| Compound | Method | Remark | Electron Schottky barrier [eV] |
|---|---|---|---|
| PdGa5/Si(001) metal-semiconductor junction | ML-r2SCAN with HSE06 band edges | this method failed a lab check | 0.6 |
| AuSb2/diamond(001) metal-semiconductor junction | ML-r2SCAN with HSE06 band edges | this method failed a lab check | 4.4 |
| WSi2 on 3C-SiC(001) | ML-r2SCAN with HSE06 band edges | this method failed a lab check | 0.5 |
| TiSi/O-terminated diamond(110) metal-semiconductor junction | ML-r2SCAN with HSE06 band edges | this method failed a lab check | 3.2 |
| PdAs2/GaAs(110) metal-semiconductor junction | ML-r2SCAN with HSE06 band edges | this method failed a lab check | 0.8 |
| Y2In on AlN(0001) | ML-r2SCAN with HSE06 band edges | this method failed a lab check | 2.4 |
| Pd2As/Si(111) metal-semiconductor junction, with segregated Hf | ML-r2SCAN with HSE06 band edges | this method failed a lab check | 0.5 |
| V3Si/GaN(000-1) metal-semiconductor junction | ML-r2SCAN with HSE06 band edges | this method failed a lab check | 0.8 |
| PdAs2/CdZnTe2(110) metal-semiconductor junction | ML-r2SCAN with HSE06 band edges | this method failed a lab check | 0.8 |
| OsO2/GaP(001) metal-semiconductor junction | ML-r2SCAN with HSE06 band edges | this method failed a lab check | 1.2 |
| AuCu3/F-terminated diamond(110) metal-semiconductor junction | ML-r2SCAN with HSE06 band edges | this method failed a lab check | 0.9 |
| MgGa2/CdS(0001) metal-semiconductor junction | ML-r2SCAN with HSE06 band edges | this method failed a lab check | -0.2 |